These calculated values have been blurred a little, so none is exact.

Question: For Y5Si3 on α-Ga2O3(0001) (remark: this method failed its lab check), what is the Schottky barrier Φ_n in approximate r²SCAN with HSE06 band edges? Answer: about -0.5 eV.
Next is Pt(001) on top of ZrO₂(−111) (baddeleyite type), where approximate r²SCAN+rVV10 with HSE06 band edges puts the Schottky barrier Φ_n at about 2.0 eV.
Within the approximate r²SCAN with HSE06 band edges approximation, the Schottky barrier Φ_n for WP2 on BP(110) (remark: this method failed its lab check) takes the value about 1.19 eV.
Next is a TiSi₂(021) (Cmcm)/Dy₂O₂Te(103) (I4/mmm) Schottky contact (remark: this method failed a lab check: a barrier's change between two metals on one substrate; 4f levels left out), where approximate r²SCAN+rVV10 with HSE06 band edges puts the Schottky barrier Φ_n at about 0.1 eV.
In this work, the Schottky barrier Φ_n for ScPt in contact with Ga₂AsP(001) (remark: this method failed its lab check) at the approximate r²SCAN with HSE06 band edges level is 0.7 eV.
In approximate r²SCAN with HSE06 band edges, the Schottky barrier Φ_n associated with Nb₅Te₄ in contact with Si(001) (remark: this method failed its lab check) is 0.33 eV.
